These calculated values have been blurred a little, so none is exact.

Going by approximate r²SCAN+rVV10 with HSE06 band edges, the VBM of the bottom layer relative to the top layer for a bilayer with SnS2 on top of Mo0.25W0.75Te2 (remark: unreliable, as it has next to no gap; this method failed a lab check: barrier for holes) should be 2.5 eV.
Based on approximate r²SCAN+rVV10 with HSE06 band edges, the VBM of the bottom layer relative to the top layer for Mo0.25W0.75Te2 on MoTe2 (remark: this method failed a lab check: barrier for holes) is estimated at -0.33 eV.
The VBM of the bottom layer relative to the top layer for InOBr on SnSe2 (remark: this method failed a lab check: barrier for holes), according to approximate r²SCAN+rVV10 with HSE06 band edges, is 0.83 eV.
We consider a bilayer with BiClTe on top of GaSe (remark: this method failed a lab check: barrier for holes), for which the approximate r²SCAN+rVV10 with HSE06 band edges VBM of the bottom layer relative to the top layer is about -0.09 eV.
We consider WSSe on PtSeTe (remark: this method failed a lab check: barrier for holes), for which the approximate r²SCAN+rVV10 with HSE06 band edges VBM of the bottom layer relative to the top layer is about 0.7 eV.
Entry for a bilayer with In2Se3-tet on top of PbBi2Te4 (remark: this method failed a lab check: barrier for holes): approximate r²SCAN+rVV10 with HSE06 band edges VBM of the bottom layer relative to the top layer = -0.56 eV.
Q: What is the approximate r²SCAN+rVV10 with HSE06 band edges VBM of the bottom layer relative to the top layer for a bilayer with BiOI on top of SnSe2 (remark: this method failed a lab check: barrier for holes)? A: -0.2 eV.
[approximate r²SCAN+rVV10 with HSE06 band edges] The VBM of the bottom layer relative to the top layer for a bilayer with In2Se3-oct on top of PtTe2 (remark: unreliable, as it has next to no gap; this method failed a lab check: barrier for holes) is 1.6 eV.
